Surrogate-model predictions

crystal  method  remark  ideal work of separation [J/m2]
Zr(0001) on PtCoO2(01−12) (delafossite structure)  ML-estimated r²SCAN+rVV10  this method has passed no lab check, and failed one on pairs that react  4.43
Li(110)/GdTaO4(001) junction  ML-estimated r²SCAN+rVV10  this method failed a lab check: work of separation  1.47
BeS(111)B/Hf2N2S(0001) junction  ML-estimated r²SCAN+rVV10  -  1.34
P4/nmm NdOBr(001) on Fm-3m KCl(100)  ML-estimated r²SCAN+rVV10  -  0.16
YH2(110)/Ga(111) junction  ML-estimated r²SCAN+rVV10  -  1.73
P63/mmc Cd(0001) on F-43m CuI(110)  ML-estimated r²SCAN+rVV10  this method failed a lab check: work of separation  0.42
Fd-3m LaRu2(110) on Pm-3m CsBr(110)  ML-estimated r²SCAN+rVV10  this method failed a lab check: work of separation  0.65
Ga(010) on top of rock salt-structured TiC(110)  ML-estimated r²SCAN+rVV10  this method has passed no lab check, and failed one on pairs that react  3.34